Rough figures, taken from calculations and perturbed at random

- rutile SnO2 (P42/mnm), Ga_Sn substitution: approximate HSE06 +1/0 level, VBM-referenced 0.82 eV